Estimated by a model fitted to DFT

Formula & Symmetry & Case & Method & Result \\
\hline
CuAu-I ordered InGaAs2 & - & complex of Al substituting for In and a Zn atom occupying a Ga site, an ordered alloy & ML-HSE06 & neutral complex dissociation energy -0.01 eV \\
bulk 2H-MoS2 & - & 1NN complex of Sn on the Mo sublattice with a single Mn interstitial & estimated HSE06 & binding energy (Fermi level at the conduction band's bottom) 1.21 eV \\
alpha-Al2O3 & R-3c & nearest-neighbour configuration of C at an interstitial site and a vacant Al site & surrogate HSE06 & charge-conserving binding energy for v_Al(-1) + C_i(+4) → v_Al–C_i(+3) 5.38 eV \\
cubic BN & - & single P atom replacing B immediately neighbouring Zr at a site normally held by B & ML-HSE06 & energy released by the reaction P_B(0) + Zr_B(+1) → P_B–Zr_B(+1) 1.32 eV \\
rhombohedral LaAlO3 & - & beryllium replacing an aluminum atom next to a sodium atom occupying a lanthanum site & ML-HSE06 & stabilization energy of the pair in Be_Al(-1) + Na_La(-2) → Be_Al–Na_La(-3) -0.29 eV \\
romarchite (SnO) & - & nearest-neighbor pair of K at a Sn site and Ge in place of one Sn atom & estimated HSE06 & equilibrium binding energy at mid-gap 0.15 eV \\
ferroelectric orthorhombic HfO2 & - & one Cr atom in an interstitial position immediately neighbouring Si at a site normally held by Hf & estimated HSE06 & complex binding energy, Si_Hf(0) + Cr_i(+2) → Si_Hf–Cr_i(+2) 1.43 eV \\
SiGe, ordered as zinc blende (the real alloy is random) & - & substitutional Pt on the Si site and an extra Li atom between lattice sites on neighbouring sites & surrogate HSE06 & pair binding energy (Pt_Si(-1) + Li_i(+1) → Pt_Si–Li_i(0)) 0.58 eV \\
quartz-type GeO2 & - & B_Ge-P_O pair & ML-HSE06 & stabilization energy of the pair in B_Ge(+1) + P_O(+3) → B_Ge–P_O(+4) 4.62 eV \\
zinc-blende AlAs & - & Sc substituting for Al and a single La atom replacing Al side by side & ML-predicted HSE06 & binding energy when E_F lies at the conduction band's bottom 0 eV \\
anatase TiO2 & - & N on O's site next to interstitial Cu & ML-estimated HSE06 & binding energy, neutral complex from neutral partners 2.41 eV \\
diamond & - & germanium atom occupying a carbon site paired with a Co_i interstitial & estimated HSE06 & energy released by the reaction Ge_C(0) + Co_i(0) → Ge_C–Co_i(0) 0.07 eV \\
zinc-blende GaAs & - & nearest-neighbour pair of one Ta atom in place of a host Ga atom and the C-on-As substitution & ML-HSE06 & binding energy of the neutral pair 1.36 eV \\
wurtzite GaN & - & Fe substituting for Ga next to Hf at a site normally held by Ga & ML-predicted HSE06 & Fermi-level-dependent binding energy at the conduction band's bottom 0.7 eV \\
diamond cubic Si & Fd-3m & complex of interstitial C and a Si atom at an interstitial site & surrogate HSE06 & binding energy of the pair in charge state 0 3.27 eV \\
α-quartz SiO2 & - & nearest-neighbour configuration of S substituting for O and the Hf_Si substitutional defect & ML-estimated HSE06 & pair binding energy for a Fermi level at mid-gap 0.08 eV \\
HfZrO4 & Pc & Br on O's site next to La on Zr's site, an ordered alloy & estimated HSE06 & binding energy (positive if they attract) (Fermi level at the conduction band's bottom) 0.41 eV \\
zinc blende InP & - & pair made of a S atom occupying a P lattice site and vanadium at an interstitial site & ML-predicted HSE06 hybrid DFT & association energy ((S$_\text{P}$-vanadium$_\text{i}$)$^{•}$ formed from S$_\text{P}^{•}$ + vanadium$_\text{i}^{×}$, positive if bound) 0.15 eV \\
wurtzite AlN & P63mc & manganese substituting for aluminum beside a C_N substitution & surrogate HSE06 & binding energy with pair and constituents neutral 1.32 eV \\
β-Ga2O3 & C2/m & Si on Ga's site next to interstitial vanadium (V, which isn't a vacancy) & ML-HSE06 & E$_b$ ((Si$_\text{Ga}$–vanadium$_\text{i}$)$^{••}$ formed from Si$_\text{Ga}^{•}$ + vanadium$_\text{i}^{•}$, > 0 is attractive) -0.38 eV \\
zircon-type HfSiO4 & - & 1NN complex of S on the O sublattice with substitutional La on the Hf site & estimated HSE06 & binding energy with pair and constituents neutral 1.65 eV \\
bulk 2H-WS2 & - & Cl_S-Mg_W pair & ML-estimated HSE06 & stabilization energy of the pair in Cl_S(+1) + Mg_W(-2) → Cl_S–Mg_W(-1) 1.82 eV \\
β-Si3N4 & - & Te on N's site next to Zr on Si's site & ML-predicted HSE06 & binding energy (positive if they attract) (Te_N(+2) + Zr_Si(0) → Te_N–Zr_Si(+2)) 0.85 eV \\
4H-SiC & - & nearest-neighbor pair of a selenium atom occupying a silicon site and scandium substituting for carbon & ML-estimated HSE06 & binding energy associated with Sc_C(0) + Se_Si(+2) → Sc_C–Se_Si(+2) 1.5 eV \\
cuprite (Cu2O) & - & single F atom replacing O paired with S on the O sublattice at nearest-neighbour distance & ML-estimated HSE06 & binding energy (positive if they attract) (between neutral defects) 0.09 eV \\
zinc-blende ZnTe & - & Mn-on-Zn substitution next to Al substituting for Zn & ML-estimated HSE06 & charge-neutral pair binding energy 1.28 eV \\
Si2N2O & Cmc21 & single Lu atom replacing Si directly beside Mg occupying one Si site & ML-HSE06 & Fermi-level-dependent binding energy at the conduction band's bottom -1.33 eV \\
B4 ZnO & - & Zn occupying one O site immediately neighbouring the V_O defect & estimated HSE06 & pair binding energy for a Fermi level at mid-gap 0.05 eV \\
ceria (CeO2) & Fm-3m & one Hf atom in place of a host Ce atom immediately neighbouring P occupying one Ce site & ML-HSE06 & binding energy for Hf_Ce(0) + P_Ce(-1) → Hf_Ce–P_Ce(-1) 0.32 eV \\
bixbyite Sc2O3 & - & nearest-neighbor pair of a carbon interstitial and a Si_Sc substitution & ML-HSE06 & binding energy for all-neutral constituents 2.96 eV \\
germanium & - & N at a Ge site paired with Pd substituting for Ge & ML-HSE06 & equilibrium binding energy at mid-gap 1.43 eV \\
monoclinic ZrO2 & - & As on the Zr site next to a Li_i interstitial & ML-HSE06 & binding energy (positive if they attract) (between neutral defects) 2.83 eV \\